Estimated by a model fitted to DFT

wurtzite GaN [P63mc], interstitial Cl next to interstitial Cr
functional: estimated HSE06
binding energy Eb (positive if bound) for neutral pair from neutral constituents: 1.46 eV

wurtzite AlN [P63mc], Ba on Al's site next to La on Al's site
functional: ML-predicted HSE06
binding energy Eb (positive if bound) for Ba_Al^• + La_Al^• ⇌ (Ba_Al–La_Al)^••: 0.28 eV

beta-gallia, native O interstitial next to interstitial Mn
functional: ML-predicted HSE06
binding energy Eb (positive if bound) for Mn_i^• + O_i′ ⇌ (Mn_i–O_i)^×: 2 eV

3C-carborundum [F-43m], Mn incorporated on the Si sublattice next to Bi incorporated on the Si sublattice
functional: ML-estimated HSE06
binding energy Eb (positive if bound) for Bi_Si^• + Mn_Si^• ⇌ (Bi_Si–Mn_Si)^••: -0.28 eV

monoclinic hafnium dioxide, N incorporated on the O sublattice next to Li incorporated on the Hf sublattice
functional: ML-estimated HSE06
binding energy Eb (positive if bound) for Li_Hf′′′ + N_O′ ⇌ (Li_Hf–N_O)′′′′: -1.05 eV